Machine-learning estimates, not calculations

At the ML-predicted r²SCAN+rVV10 level, C2/m CoGe(110) on I4/mmm TiAl3(001) shows an ideal work of separation of 3.7 J/m^2.
According to ML-predicted r²SCAN+rVV10, SrTiO$_{3}$(100) deposited on Cu$_{2}$ZnGeTe$_{4}$(001) has an ideal work of separation of 0.95 J/m^2.
According to ML-predicted r²SCAN+rVV10, AlGaN$_{2}$(100) [wurtzite (11-20)] deposited on CaWO$_{4}$(001) has an ideal work of separation of 2.33 J/m^2.
At the ML-predicted r²SCAN+rVV10 level, Cu$_{3}$Ge(100) deposited on LiNbO$_{2}$(0001) (remark: this method failed a lab check: work of separation) shows an ideal work of separation of 0.96 J/m^2.